| formula | functional | remark | Young's modulus [GPa] |
|---|---|---|---|
| non-crystalline Ge19As9Te6Se66 (at.%) | ML-r2SCAN+rVV10 | a learned potential made the glass | 13.9 |
| amorphous Hf45Al41Sr14 oxide | ML-r2SCAN+rVV10 | a learned potential made the glass | 126 |
| amorphous Ga53Si47 oxide | ML-r2SCAN+rVV10 | a learned potential made the glass | 73 |
| amorphous Si16Te62Se22 | ML-r2SCAN+rVV10 | a learned potential made the glass | 16.1 |
| non-crystalline Sb10P9Te75S6 (at.%) | ML-r2SCAN+rVV10 | a learned potential made the glass | 20.0 |
| non-crystalline (Al2O3)0.545(P2O5)0.241(SiO2)0.214 | ML-r2SCAN+rVV10 | a learned potential made the glass | 93 |
| non-crystalline (Ta2O5)0.315(HfO2)0.462(Al2O3)0.223 | ML-r2SCAN+rVV10 | a learned potential made the glass | 120 |
| amorphous Sn49Sb10S20Te21 | ML-r2SCAN+rVV10 | a learned potential made the glass | 29.8 |